Estimates from a network trained on simulations

Formula & Space group & Functional & Conduction spin splitting coefficient α [eV Å] \\
\hline
Ge16HF31 & F222 & ML-r2SCAN+SOC & 0.089 \\
CsAlH2 & Cmcm & ML-r2SCAN+SOC & 0.000 \\
K2LiRhI6 & P-3m1 & ML-r2SCAN+SOC & 0.000 \\
CsZrO3Br & P21/m & ML-r2SCAN+SOC & 0.000 \\
CaYAlO4 & Pnma & ML-r2SCAN+SOC & 0.000 \\
ordered MgTe0.75S0.25 & P3m1 & ML-r2SCAN+SOC & 0.102 \\
Nb3SI4Cl3 & P3m1 & ML-r2SCAN+SOC & 0.066 \\
CsNaPb2Cl6 & C2/m & ML-r2SCAN+SOC & 0.000 \\